Machine-learning estimates, not calculations

surrogate r²SCAN+rVV10 gives orthorhombic FeSe2(001) on top of orthorhombic TlF3(010) a work of separation of 1.53 J m⁻².
surrogate r²SCAN+rVV10 gives cubic ZnGa2O4(100) on top of tetragonal SrS2(112) a work of separation of 1.55 J m⁻².